Surrogate-model predictions for real and hypothetical materials (not first-principles results)

Task: estimate the ML-r²SCAN+rVV10 result for a-Si28.1Al8.4O52.7N10.8 (remark: a learned potential made the glass).
Answer: elastic modulus 104 GPa

Task: estimate the ML-r²SCAN+rVV10 result for a-ZrSiCH (atomic ratio Zr:Si:C:H = 35:18:18:29, ρ = 1.943 g/cm³) (remark: a learned potential made the glass).
Answer: elastic modulus 113 GPa

Q: What does ML-r²SCAN+rVV10 give for amorphous Sn41Ga34Mg25 oxide (remark: a learned potential made the glass)?
A: The elastic modulus is 128 GPa.

Task: estimate the ML-r²SCAN+rVV10 result for a-GeSiSe (atomic ratio Ge:Si:Se = 14:46:40) (remark: a learned potential made the glass).
Answer: elastic modulus 45.2 GPa